melt-quenched amorphous Si22.8Y7.6Al7.6O49.7N12.4
functional: ML-r2SCAN meta-GGA
remark: a learned potential made the glass
static dielectric constant: 8.5

melt-quenched amorphous Hf29.32Zr8.49Al0.77O30.71N30.71
functional: ML-r2SCAN meta-GGA
remark: a learned potential made the glass
static dielectric constant: 26.0

amorphous Ag10S82Se8
functional: ML-r2SCAN meta-GGA
remark: a learned potential made the glass
static dielectric constant: 9.0

melt-quenched amorphous B30.4Sc7.7Ca2.4O59.5
functional: ML-r2SCAN meta-GGA
remark: a learned potential made the glass
static dielectric constant: 6.60

melt-quenched amorphous molybdenum-arsenic-selenium (50 at.% Mo, 19 at.% As and 31 at.% Se)
functional: ML-r2SCAN meta-GGA
remark: a learned potential made the glass
static dielectric constant: 16.8

melt-quenched amorphous Ta21.2Ge8.6O70.2
functional: ML-r2SCAN meta-GGA
remark: a learned potential made the glass
static dielectric constant: 14.2

amorphous Zn45In39S16 oxide
functional: ML-r2SCAN meta-GGA
remark: a learned potential made the glass
static dielectric constant: 13.0

amorphous Sb55As8Ge5Se32
functional: ML-r2SCAN meta-GGA
remark: a learned potential made the glass
static dielectric constant: 35.6

amorphous Nb67Sr33 oxide
functional: ML-r2SCAN meta-GGA
remark: a learned potential made the glass
static dielectric constant: 17.8

melt-quenched amorphous IGTO (In:Ga:Sn = 90:5:5)
functional: ML-r2SCAN meta-GGA
remark: a learned potential made the glass
static dielectric constant: 15.9

melt-quenched amorphous IGZO (In:Zn:Ga = 67:18:15)
functional: ML-r2SCAN meta-GGA
remark: a learned potential made the glass
static dielectric constant: 15.1

melt-quenched amorphous Ge31.4Bi2.4O66.3
functional: ML-r2SCAN meta-GGA
remark: a learned potential made the glass
static dielectric constant: 6.27

melt-quenched amorphous Hf26.4Ti4.1La3.4O66.1
functional: ML-r2SCAN meta-GGA
remark: a learned potential made the glass
static dielectric constant: 20.6

melt-quenched amorphous gallium-germanium-tellurium (30 at.% Ga, 25 at.% Ge and 45 at.% Te)
functional: ML-r2SCAN meta-GGA
remark: a learned potential made the glass
static dielectric constant: 18.7

melt-quenched amorphous Ti24.6B7.9Pb3.2O64.3
functional: ML-r2SCAN meta-GGA
remark: a learned potential made the glass
static dielectric constant: 23.1

melt-quenched amorphous W12.8Nb12.3Pb2.8O72.1
functional: ML-r2SCAN meta-GGA
remark: a learned potential made the glass
static dielectric constant: 14.9

melt-quenched amorphous Si14Al12.3P7.8O65.9
functional: ML-r2SCAN meta-GGA
remark: a learned potential made the glass
static dielectric constant: 4.61

melt-quenched amorphous Zn25.3Te6.6Al5.8W3.7O58.5
functional: ML-r2SCAN meta-GGA
remark: a learned potential made the glass
static dielectric constant: 13.6

amorphous Si57Y35Ni8 oxynitride with 19% N
functional: ML-r2SCAN meta-GGA
remark: a learned potential made the glass
static dielectric constant: 10.6

amorphous Zr oxynitride with 25% N
functional: ML-r2SCAN meta-GGA
remark: a learned potential made the glass
static dielectric constant: 27.5

melt-quenched amorphous Si24.5Ca9.5Zr2.6O63.5
functional: ML-r2SCAN meta-GGA
remark: a learned potential made the glass
static dielectric constant: 7.02

amorphous Ti47Hf32Mg21 oxide
functional: ML-r2SCAN meta-GGA
remark: a learned potential made the glass
static dielectric constant: 21.7

melt-quenched amorphous Zr24.3Al10.9O64.9
functional: ML-r2SCAN meta-GGA
remark: a learned potential made the glass
static dielectric constant: 19.3

melt-quenched amorphous Ge0.459B0.541:H (26 at.% H, 2.100 g/cm3)
functional: ML-r2SCAN meta-GGA
remark: a learned potential made the glass
static dielectric constant: 15.8